Rough figures, taken from calculations and perturbed at random

Crystal & Symmetry & System & Theory & Remark & Result \\
\hline
zinc-blende ZnSe & - & Al_Zn substitutional defect with substitutional Al on the Zn site as its nearest neighbour & approximate HSE06 & at or just beyond a band edge in HSE06 & thermodynamic charge transition level (+2/0) from the valence band 2.03 eV \\
beta-Si3N4 & P63/m & Hf on Si's site next to O on N's site & approximate HSE06 & the host may rearrange around Hf_Si–O_N(-1) & ε(-1/-3) − E_V 4.04 eV \\
h-BN & P63/mmc & N on B's site next to N on B's site & approximate HSE06 & the host may rearrange around N_B–N_B(-1) & 0/-1 charge-state transition energy above the VBM 4.61 eV \\
zincite (ZnO) & - & Ag on the Zn sublattice next to the N_O substitutional defect & approximate HSE06 & - & E(+3/+2) − E_VBM 0.73 eV \\
rutile GeO2 & P42/mnm & N-on-O substitution in the first coordination shell of a single F atom replacing O & approximate HSE06 & F_O–N_O(+4) may not be converged & energy of the +4/+1 transition above the valence band top 0.69 eV \\
β-Ga2O3 & - & Al_Ga-V_Ga pair & approximate HSE06 & Al_Ga–v_Ga can rearrange into a lower defect & 0/-1 level relative to the VBM 0.89 eV \\
zinc-blende InP & F-43m & missing P atom beside Zn in place of one In atom & approximate HSE06 & - & thermodynamic +2/0 level above the valence band -0.14 eV \\
bixbyite In2O3 & - & fluorine interstitial & approximate HSE06 & F_i(+1) can rearrange into a lower defect; F_i can rearrange into a lower defect & transition level above valence band (+1/0) 0.31 eV \\
zinc-blende GaAs & - & one H atom in an interstitial position and the In_Ga substitutional defect on neighbouring sites & approximate HSE06 & - & ε(+1/-1) above the valence band maximum 1.47 eV \\
monoclinic ZrO2 & - & complex of the O monovacancy and one Ti atom in place of a host Zr atom at nearest-neighbour separation & approximate HSE06 & - & transition level above valence band (+1/0) 4.79 eV \\
rock-salt MgO & - & Na on Mg's site next to a vacancy of O & approximate HSE06 & - & 0/-1 level relative to the VBM 4.63 eV \\
rhombohedral perovskite LaAlO3 & - & N_O-V_O pair & approximate HSE06 & N_O–v_O(+6) may not be converged; N_O–v_O(+5) may not be converged & +6/+5 level, VBM-referenced 0.67 eV \\
α-Al2O3 & - & La at an Al site & approximate HSE06 & - & transition level above valence band (+1/0) 0.96 eV \\
zinc-blende ZnS & - & missing sulfur atom next to a hydrogen interstitial & approximate HSE06 & - & +1/-1 charge-state transition energy above the VBM 2.51 eV \\
zinc-blende GaP & - & O-on-P substitution as a nearest neighbour of the Zn_Ga substitutional defect & approximate HSE06 & - & ε(0/-2) referenced to the valence band edge 1.85 eV \\
4H-SiC & - & Cl at a site normally held by C immediately neighbouring P occupying one C site & approximate HSE06 & - & ε(+3/+2) above the valence band maximum 1.55 eV \\
cubic diamond (C) & - & nearest-neighbor pair of magnesium in place of one carbon atom and boron in place of one carbon atom & approximate HSE06 & - & 0/-1 level relative to the VBM 2.05 eV \\
HfZrO4 & Pc & nearest-neighbor pair of fluorine in place of one oxygen atom and aluminum in place of one hafnium atom, an ordered alloy & approximate HSE06 & - & energy of the +1/0 transition above the valence band top 0.29 eV \\
bixbyite Y2O3 & - & F on O's site next to a vacancy of O & approximate HSE06 & at or just beyond a band edge in HSE06 & ε(-2/-3) referenced to the valence band edge 6.18 eV \\
monoclinic HfO2 & - & F_O-Ti_Hf pair & approximate HSE06 & - & transition level for +1/0 relative to the VBM 3.38 eV \\
2H-WS2 & - & Cl on S's site & approximate HSE06 & at or just beyond a band edge in HSE06 & transition level above valence band (0/-1) 1.71 eV \\
diamond cubic Si & Fd-3m & Au_Si-Li_i complex & approximate HSE06 & - & E(-1/-2) − E_VBM 0.81 eV \\
hexagonal GaN & - & Li on Ga's site next to Mn on Ga's site & approximate HSE06 & - & -1/-2 ionization level above the VBM 2.2 eV \\
low quartz (SiO2) & - & 1NN complex of one C atom in place of a host O atom with a single F atom replacing O & approximate HSE06 & the host may rearrange around C_O–F_O(+3); C_O–F_O(+3) may not be converged; C_O–F_O(+1) has rearranged away from the named sites & energy of the +3/+1 transition above the valence band top 1.12 eV \\